Machine-learning estimates, not calculations

| Compound | Functional | Remark | Work of separation [J m⁻²] |
|---|---|---|---|
| film of Im-3m niobium (100) on Pm-3m ZrRh<sub>3</sub> (111) | ML-r2SCAN+rVV10 | - | 4.4 |
| film of Fm-3m lithium chloride (100) on I-42d silica (100) | ML-r2SCAN+rVV10 | - | 1 |
| film of P2/c scandium niobate (010) on I4/mmm Ca<sub>2</sub>ZnN<sub>2</sub> (001) | ML-r2SCAN+rVV10 | - | 1.5 |
| film of Fm-3m zirconium carbide (100) on Pm-3m YMg (100) | ML-r2SCAN+rVV10 | - | 2.2 |
| film of Pm-3m neodymium hexaboride (111) on Fm-3m platinum (111) | ML-r2SCAN+rVV10 | - | 3.4 |
| film of P6/mmm NbAu<sub>2</sub> (10-11) on Fm-3m iridium (111) | ML-r2SCAN+rVV10 | - | 4.4 |
| aluminum (111)/molybdenum diboride (01−12) interface | ML-r2SCAN+rVV10 | this method has passed no lab check, and failed one on pairs that react | 3 |
| film of Fm-3m cesium fluoride (100) on P4<sub>2</sub>/mnm germanium dioxide (110) | ML-r2SCAN+rVV10 | - | 0.5 |